formula	space group	theory	estimated Eg [eV]
Sn2TeS3	P3	ML-HSE	1.20
Cs3InAs2	Ibam	ML-HSE	1.14
Tl5ICl4	C2/m	ML-HSE	2.75
Y2SeS2	C2/c	ML-HSE	2.85